{"formula": "VRu5In4", "sg": "Pm", "xc": "ML-DFT-r2SCAN", "volume [Å3/atom]": 15.9}
{"formula": "AmTiAsO6", "sg": "P312", "xc": "ML-DFT-r2SCAN", "volume [Å3/atom]": 11.8}
{"formula": "WV5Pt2", "sg": "P-4m2", "xc": "ML-DFT-r2SCAN", "volume [Å3/atom]": 14.1}
{"formula": "Au2P2S6", "sg": "C2/c", "xc": "ML-DFT-r2SCAN", "volume [Å3/atom]": 23.7}
{"formula": "Ca4Ga6SiGePt8", "sg": "I-4", "xc": "ML-DFT-r2SCAN", "volume [Å3/atom]": 18.9}
{"formula": "CoGeKO6", "sg": "P-1", "xc": "ML-r²SCAN+U", "volume [Å3/atom]": 13.4}
{"formula": "Ca2AsBi2", "sg": "P63/mmc", "xc": "ML-r²SCAN+rVV10", "volume [Å3/atom]": 30.4}
{"formula": "CsK2UO5", "sg": "Immm", "xc": "ML-DFT-r2SCAN", "volume [Å3/atom]": 19.5}